Task: estimate the ML-r2SCAN+rVV10 result for the NbIr(100)/TbNiSb(110) interface (remark: this method failed a lab check).
Answer: work of interfacial separation 3.40 J m-2

Q: What does ML-r2SCAN give for an isolated Sc impurity in bcc palladium?
A: The solution energy E<sub>sol</sub> (elemental solute reference) is -3.77 eV.

Q: What does ML-r2SCAN give for a PaBa<sub>2</sub>KSe<sub>5</sub>(110) slab (space group Immm)?
A: The ionisation energy is 4.59 eV.

Q: What does ML-r2SCAN, quasi-harmonic to first order give for Ga<sub>10</sub>Al<sub>2</sub>ZrHf<sub>2</sub> (space group Amm2)?
A: The r2SCAN-calculated average linear thermal expansivity at T = 300 K is 13.9 ppm/°C.